orthorhombic AlPSZn in Pmn21, temperature: 300 by ML-r2SCAN+rVV10 → Tr(κ_L)/3 of the isotopically pure material at 300 K (BTE, r2SCAN functional) 20.6 W/m-K
amorphous Ge25Si14Se61 by ML-HSE06 (remark: a learned potential made the glass) → predicted bandgap without tail states 2.36 eV
Li7Ta5VO14 in Cm by ML-r2SCAN+U → shear modulus G 94 GPa
hexagonal ordered W0.5Mo0.5S2 in P-6m2, As at the S position by ML-r2SCAN+rVV10 with HSE06 band edges (remark: further charges may be stable) → (1−/0) charge transition level above the VBM 0.07 eV
orthorhombic Al6Ca3W2 in Immm, neutral Al monovacancy, Al-rich conditions by ML-r²SCAN → formation energy E_f 1.92 eV
triclinic C9H19Br2N3O5Pt in P-1 by ML-r2SCAN+rVV10 → conduction-band effective mass 6.1 m_0
(10-11) trigonal ordered Ba0.5Sr0.5AgP surface in P-3m1, from the bulk band edges by ML-r2SCAN+rVV10 → ionization energy 2.39 eV
ZnSe (001)/Ti3Sb interface by ML-r2SCAN with HSE06 band edges (remark: this method failed a lab check) → n-type Schottky barrier 0.92 eV
(100) tetragonal Cu3O4 surface in P42/mbc, from the bulk band edges by ML-r²SCAN → ionization energy 6.64 eV
(10-10) hexagonal C3Ta4 surface in P63/mmc by ML-PBEsol → work function Φ 4.18 eV
(114) tetragonal Sb2SiZn surface in I4/mmm by ML-r2SCAN+rVV10 → work function Φ 4.57 eV
Fe66Zr19Ni4P11 glass by ML-r²SCAN (remark: a learned potential made the glass) → ρ 7.18 g/cm^3
rhombohedral CoFeRh4Ti3Zr3 in R-3m, pair of Rh_Ti and Ti_Rh antisite defects, charge: 0 by ML-r²SCAN → formation energy of a close antisite pair 1.06 eV
orthorhombic MgSe3Zn2 in Imm2 by ML-HSE06 → predicted bandgap 2.77 eV
film of crystalline NbPtN2 on a-ZrO2, with 2 O/nm² at the interface by ML-r²SCAN (remark: a learned potential made the glass; this method failed a lab check) → effective work function (EWF) 4.38 eV
Hg0.25Zn0.4375Mg0.3125S0.0625Se0.5625Te0.375/HgMgSe (31.25% Hg) heterojunction (substrate: ZnTe(001)) by ML-HSE06+SOC (remark: this method failed a lab check) → VBO (Hg0.25Zn0.4375Mg0.3125S0.0625Se0.5625Te0.375 − Hg0.3125Mg0.6875Se) 0.57 eV
film of Cu3Ta on a-HfO2, with 4.5 O/nm² at the interface by ML-r²SCAN (remark: a learned potential made the glass; this method failed a lab check) → effective work function (EWF) 4.51 eV
monoclinic P6ScY5 in C2/m by ML-r²SCAN → shear modulus G 65 GPa
1L GaS contacted by Re (10-10) by ML-r2SCAN+rVV10 with HSE06 band edges (remark: this method failed a lab check) → n-type Schottky barrier 0.89 eV
triclinic InO6V2 in P-1 by ML-r2SCAN+U → shear modulus G 67 GPa
Mo2S3 on Ga2AsP(110) by ML-r²SCAN → interface energy 0.65 J m-2
orthorhombic MgSSe in Pmn21 by ML-HSE06 → high-frequency dielectric constant 5.60
trigonal MoS18Ta2V7 in P-3m1 by ML-HSE06 → predicted bandgap 0.06 eV
Hf3MnO8 in P-43m, Mn on Hf's site by ML-r2SCAN with HSE06 band edges (remark: further charges may be stable) → (0/1+) charge transition level above the VBM 0.86 eV
trigonal As2Br2Cl4MgRuSi2 in P3m1, temperature: 300 by ML-r2SCAN+rVV10 → Tr(κ_L)/3 of the isotopically pure material at 300 K (BTE, r2SCAN functional) 9.4 W/m-K
In0.5Ga0.5As0.5P0.5/CdSSe (25% Se) heterojunction (substrate: InP(001)) by ML-HSE06+SOC (remark: this method failed a lab check) → VBO (In0.5Ga0.5As0.5P0.5 − CdS0.75Se0.25) 1.00 eV
amorphous 23.3La2O3·42.5ZrO2·13.7Y2O3·20.5SiO2 by ML-r2SCAN with HSE06's shift (remark: a learned potential made the glass; this method failed a lab check) → predicted Tauc band gap 5.40 eV
hexagonal elemental ruthenium in P63/mmc, dilute Pt impurity by ML-r²SCAN → solution energy relative to the elemental solute 0.10 eV
amorphous 52.9B2O3·34.7SiO2·12.4P2O5 by ML-r2SCAN+rVV10 (remark: a learned potential made the glass) → Young modulus 37.4 GPa
(001) tetragonal AcRu2Si2 surface in I4/mmm by ML-r²SCAN → surface energy per unit area 1.27 J m-2
trigonal BaO6PtTa in P312 by ML-r²SCAN → predicted bandgap 0.00 eV
orthorhombic ordered Mg0.5Cd0.5Br2 in Pbcn by ML-r2SCAN+rVV10 (remark: without LO-TO splitting) → highest phonon wavenumber at q = 0 (without LO–TO splitting) 269 cm^-1